CaZr0.75Sn0.25O3/K0.5Na0.5Ta0.25Nb0.75O3 (substrate: NaNbO3(001)) | an ML model of a dielectric-dependent hybrid+SOC (remark: this method failed a lab check) | barrier height for electrons going from CaZr0.75Sn0.25O3 to K0.5Na0.5Ta0.25Nb0.75O3: -3.0 eV
YAl0.25In0.75O3/Sr0.5Ca0.5Zr0.75Ti0.25O3 (substrate: LaScO3(001)) | an ML model of a dielectric-dependent hybrid+SOC (remark: this method failed a lab check) | barrier height for electrons going from YAl0.25In0.75O3 to Sr0.5Ca0.5Zr0.75Ti0.25O3: -0.8 eV
lanthanum gallate/lead titanate (substrate: SrHf0.5Ge0.5O3(001)) | an ML model of a dielectric-dependent hybrid+SOC (remark: this method failed a lab check) | barrier height for electrons going from LaGaO3 to PbTiO3: -2.1 eV
Ba0.5Pb0.5TiO3/SrTiO3 on LSAT(001) | an ML model of a dielectric-dependent hybrid+SOC (remark: this method failed a lab check) | barrier height for electrons going from Ba0.5Pb0.5TiO3 to SrTiO3: 0.2 eV
β-Al0.25In0.25Ga1.5O3/β-Al0.75Ga1.25O3 (substrate: β-Sc0.5Ga1.5O3(001)) | an ML model of a dielectric-dependent hybrid+SOC (remark: this method failed a lab check) | barrier height for electrons going from β-Al0.25In0.25Ga1.5O3 to β-Al0.75Ga1.25O3: 0.7 eV
β-Al0.75In0.5Ga0.75O3/β-AlGaO3 (substrate: β-In0.5Ga1.5O3(−201)) | an ML model of a dielectric-dependent hybrid+SOC (remark: this method failed a lab check) | barrier height for electrons going from β-Al0.75In0.5Ga0.75O3 to β-AlGaO3: 0.4 eV
PbTiO3/Ba0.5Sr0.5TiO3 on CaZr0.5Ge0.5O3(001) | an ML model of a dielectric-dependent hybrid+SOC (remark: this method failed a lab check) | barrier height for electrons going from PbTiO3 to Ba0.5Sr0.5TiO3: 0.1 eV
K0.5Ag0.5Ta0.5Nb0.5O3/Sr0.5Ca0.5Sn0.5Ti0.5O3 (substrate: CaSnO3(001)) | an ML model of a dielectric-dependent hybrid+SOC (remark: this method failed a lab check) | barrier height for electrons going from K0.5Ag0.5Ta0.5Nb0.5O3 to Sr0.5Ca0.5Sn0.5Ti0.5O3: 1.5 eV
β-Al0.75In0.25GaO3/β-Al1.5In0.5O3 (substrate: β-Al0.5Ga1.5O3(001)) | an ML model of a dielectric-dependent hybrid+SOC (remark: this method failed a lab check) | barrier height for electrons going from β-Al0.75In0.25GaO3 to β-Al1.5In0.5O3: 0.3 eV
SrTi0.75Ge0.25O3/calcium zirconate (substrate: KTaO3(001)) | an ML model of a dielectric-dependent hybrid+SOC (remark: this method failed a lab check) | barrier height for electrons going from SrTi0.75Ge0.25O3 to CaZrO3: 2.0 eV
Sr0.5Ca0.5Zr0.75Hf0.25O3/Sr0.5Ca0.5HfO3 (substrate: CaZrO3(001)) | an ML model of a dielectric-dependent hybrid+SOC (remark: this method failed a lab check) | barrier height for electrons going from Sr0.5Ca0.5Zr0.75Hf0.25O3 to Sr0.5Ca0.5HfO3: 0.4 eV
silver niobate/lead metastannate (substrate: LaAl0.25Sc0.75O3(001)) | an ML model of a dielectric-dependent hybrid+SOC (remark: this method failed a lab check) | barrier height for electrons going from AgNbO3 to PbSnO3: 0.7 eV